Predictions of a model fitted to DFT for real and hypothetical materials

crystal  space group  functional  shear modulus [GPa]
Zr4RuMn  P4/mmm  ML-DFT-r2SCAN  49
orthorhombic Zr18Ti3In2Au4  Cmmm, no. 65  ML-DFT-r2SCAN  47
Ni3GaSnSe2  I4/m  ML-r2SCAN+rVV10  34
monoclinic LiTlFe4O8  C2, no. 5  ML-r2SCAN+U  47
monoclinic Y3InTe6  C2, no. 5  ML-DFT-r2SCAN  18
orthorhombic Li3In3Ga3Ag4Sn3  Pmmm, no. 47  ML-DFT-r2SCAN  18
cubic Ni2BeGe  Fm-3m, no. 225  ML-DFT-PBEsol  51
MgIn2Ta2O9  Cc  ML-DFT-r2SCAN  78
monoclinic Lu2RuO5  C2/c, no. 15  ML-DFT-r2SCAN  68
orthorhombic Pd3Pt2Au3  Immm, no. 71  ML-DFT-r2SCAN  42
orthorhombic Li8Hf7Be8SnF56  Pmn2_1, no. 31  ML-DFT-r2SCAN  28
monoclinic La4Ag2Au5  P2/m, no. 10  ML-DFT-r2SCAN  18